Task: estimate the ML-r2SCAN+rVV10 result for a cubic SrS(100)/cubic K2O(110) stack (remark: this method failed a lab check).
Answer: ideal work of separation 0.58 J m⁻²

Q: What does ML-r2SCAN+rVV10 give for P-3m1 HfS2(0001) on P4/nmm PbBrF(001) (remark: this method failed a lab check)?
A: The ideal work of separation is 0.25 J m⁻².